Note: every value here is a machine-learned estimate of the named method's result; none was calculated or measured. Some random noise has been added.

In the case of the Ti (0001)/ZnF2 (100) junction incorporating C at a coverage of 0.80 ML (remark: this method has passed no lab check, and failed one on pairs that react), the relaxed work of adhesion from ML-estimated r2SCAN+rVV10 is 2.1 J m⁻².
Entry for interstitial Mo attached to the Mg3V complex in diamond-cubic Ge (Fd-3m): ML-estimated HSE06 hybrid DFT neutral-interstitial binding energy = 2.9 eV.
[ML-estimated r2SCAN meta-GGA] The segregation energy (energy change on moving the dopant from inside the semiconductor to its most stable interface site) for the Co interstitial at the junction of Ca5Ge3 and Si (110) (remark: an idealized interface) is -2.19 eV.
The ML-estimated r2SCAN meta-GGA value of the segregation energy for the Al_i defect placed at the Be-on-Si (110) interface (remark: an idealized interface) is -1.4 eV.
ML-estimated r2SCAN+rVV10 predicts the impurity-modified work of separation for Pd (111) on polar orthorhombic hafnia-type ZrO2 (210) with 12.9 C atoms per square nanometre between them (remark: this method failed a lab check: a work of adhesion's change between two substrates) to be 0.77 J m⁻².
Applied to substitutional Sn on the Ge site at the interface that Ge (110) forms with W2B (remark: an idealized interface), ML-estimated r2SCAN meta-GGA gives the interface segregation energy (referenced to the dopant inside the semiconductor, negative if the best interface site attracts it) as 0.00 eV.
With exchange and correlation described by ML-estimated r2SCAN meta-GGA, the bulk-to-interface segregation energy for substitutional As on the Si site at the interface between Zr6FeAl2 and Si (001) (remark: an idealized interface) is about -1.7 eV.
The ML-estimated HSE06 hybrid DFT data give the binding energy (positive if they attract) (between neutral defects) for a vacancy of Te next to W on Cd's site in zinc-blende CdTe (F-43m) as -0.11 eV.
We report the ML-estimated HSE06 hybrid DFT complex binding energy (isolated defects minus complex) for neutral defects for Cu on Be's site next to Si on O's site in wurtzite BeO (P63mc) as 2.7 eV.
If you need the relaxed work of separation (impurity left on the energetically preferred surface) for the In (101)-on-HfSi (111) interface carrying an amount of H equivalent to 0.30 ML (remark: this method has passed no lab check, and failed one on pairs that react), ML-estimated r2SCAN+rVV10 gives 1.3 J m⁻².
In the case of the Ru_{Ge}–Zrᵢ center in diamond-cubic germanium, the E_bind (neutral pair from neutral constituents, energy cost of separating the pair) from ML-estimated HSE06 hybrid DFT is 1.97 eV.
Within ML-estimated r2SCAN meta-GGA, the work of adhesion (energy per area to part the interface into relaxed surfaces, leaving the impurity where the energy is lower) for Cu (111) bonded to VB (101) with 10.4 Zr atoms per square nanometre in between (remark: not checked against measurements) comes to 2.80 J m⁻².
Based on ML-estimated HSE06 hybrid DFT, the complex binding energy for neutral pair from neutral constituents (positive if bound) for Cu substituting for Al paired with Ti substituting for Al (Cu(Al)–Ti(Al)) in rhombohedral lanthanum aluminium oxide (R-3c) is estimated at about 3.9 eV.
